Rough figures, taken from calculations and perturbed at random.

This section concerns the complex formed by Si substituting for Sc and Si substituting for Sc (Si_Sc–Si_Sc) in cubic scandia (No. 206) (remark: the host may rearrange around Si_Sc–Si_Sc(+4)), whose (+3/+4) transition level above the valence band in approximate PBE0 is 0.7 eV.
With approximate HSE, the (+1/+2) double donor level above the valence band for the complex formed by F substituting for O and Ga substituting for Zr (F_O–Ga_Zr) in m-zirconium dioxide (remark: the host may rearrange around F_O–Ga_Zr(+2)) is about 0.5 eV.
Q: What is the approximate r²SCAN (0/+2) transition level above the valence band for the complex formed by Ta substituting for Hf and a H interstitial (Ta_Hf–H_i) in baddeleyite-type hafnia? A: 3.1 eV.
For the (−2/0) transition level above the valence band of the complex formed by a H interstitial and interstitial N (H_i–N_i) in wurtzite aluminum nitride (No. 186), approximate PBE0 yields 5.24 eV.
